Predictions of a model fitted to DFT.

compound	method	interface energy [J/m²]
Pd3Sn/AlN(000-1) metal-semiconductor junction	ML-r²SCAN	2.1
Ni3B/InAs(110) metal-semiconductor junction	ML-r²SCAN	1.1
V3Pt/ZnO(10-10) metal-semiconductor junction	ML-r²SCAN	1.0
TaNi2Ga/AlGaN2(000-1) metal-semiconductor junction	ML-r²SCAN	1.5
Zr2Cu/InP(110) metal-semiconductor junction	ML-r²SCAN	-1.5
Zr3Si2/Cd2SeTe(110) metal-semiconductor junction	ML-r²SCAN	0.3
HfNi2Si2/InGaAs2(110) metal-semiconductor junction	ML-r²SCAN	1.1
WC on Cd2SeTe(110)	ML-r²SCAN	2.5